Estimated by a model fitted to DFT

formula & method & work of separation [J/m²] \\
\hline
cubic ZrB$_{12}$(100) covered by rhombohedral Bi(01-12) & ML-r²SCAN+rVV10 & 1.46 \\